Estimates for ideal, clean interfaces

surrogate r2SCAN+rVV10 predicts that Rh(001) on an YTaO₄(1̄11) substrate (remark: this method failed a lab check: a work of adhesion's change between two substrates) has a work of separation of 1.39 J/m².
surrogate r2SCAN+rVV10 predicts that CuPd(110) on a MgWO₄(1̄11) substrate (remark: this method failed a lab check: a work of adhesion's change between two substrates) has a work of separation of 0.92 J/m².
surrogate r2SCAN+rVV10 predicts that Mo₅Si₃(100) on a TiSi₂(010) [Cmcm] substrate has a work of separation of 4.91 J/m².
surrogate r2SCAN+rVV10 predicts that Y₂BiO₂(001) on a Co₂FeAl(110) substrate has a work of separation of 2.89 J/m².
surrogate r2SCAN+rVV10 predicts that Fm-3m HoAs(100) on R-3m RbYS2(0001) (remark: this method failed a lab check: work of separation) has a work of separation of 0.19 J/m².
surrogate r2SCAN+rVV10 predicts that Ag(111) on a Nb₄O₅(100) substrate has a work of separation of 2.22 J/m².
surrogate r2SCAN+rVV10 predicts that K(100) on a Ba₃GeO(010) substrate (remark: this method failed a lab check: work of separation) has a work of separation of 0.47 J/m².
surrogate r2SCAN+rVV10 predicts that Ce(111) on a LaAlO₃(101̄0) substrate (remark: this method failed a lab check: a work of adhesion's change between two substrates) has a work of separation of 1.95 J/m².
surrogate r2SCAN+rVV10 predicts that VTc(100) on a monoclinic ZrO₂(111̄) substrate (remark: this method failed a lab check: work of separation) has a work of separation of 2.78 J/m².
surrogate r2SCAN+rVV10 gives Im-3m Fe(100) on Fd-3m NdMg2(100) a work of separation of 2.77 J/m².
surrogate r2SCAN+rVV10 predicts that Fm-3m HfO2(111) on P42/ncm AuI(001) has a work of separation of 0.26 J/m².
surrogate r2SCAN+rVV10 predicts that SrAg₅(0001) on an Al(110) substrate has a work of separation of 1.89 J/m².